Estimated by a model fitted to DFT

ML-predicted r²SCAN+rVV10 predicts that YIr<sub>2</sub> (110) on a LaRhO<sub>3</sub> (100) substrate (remark: this method failed a lab check: work of separation) has a W<sub>sep</sub> of 3.4 J m⁻².